Values estimated by a neural network for real and hypothetical materials (not first-principles results)

a-SiO₂/a-HfO₂ (oxide layer: 50% Ba + 50% Tm) was studied in ML-r2SCAN meta-GGA (remark: a learned potential made the glass; this method failed a lab check; the HfO2 is largely crystalline), where its Vth shift equals -0.888 V.
Within ML-r2SCAN meta-GGA, tetragonal Cr₆Hf₃Tc₃W₅Zn (#99) is found to have an intraband plasma frequency of 3.10 eV.
monoclinic Ag₂Cl₅Cs₂K (#12) was studied in ML-r2SCAN meta-GGA, where its shear modulus of elasticity equals 7.0 GPa.
Within an ML model of a dielectric-dependent hybrid+SOC, Y₀.₅La₀.₅ScO₃/LaScO₃ on K₀.₅Ag₀.₅NbO₃(001) (remark: this method failed a lab check) is found to have a valence band lineup (La₀.₅Y₀.₅ScO₃ measured from LaScO₃) of -0.04 eV.
trigonal AlNbO (#143) was studied in ML-r2SCAN meta-GGA, where its predicted energy gap equals 0.00 eV.
glassy Ge₀.₄₁Si₀.₀₈Sb₀.₁₂Te₀.₃₉ was studied in ML-r2SCAN+rVV10 (remark: a learned potential made the glass), where its density equals 5.31 g/cc.
A (101̄) slab of monoclinic Mg₂P₃SbSn₂ (#5) was studied in ML-r2SCAN meta-GGA, where its surface energy equals 0.71 J/m2.
Cs3K9O4F4 (P21212) was studied in ML-r2SCAN meta-GGA, where its shear modulus of elasticity equals 10.9 GPa.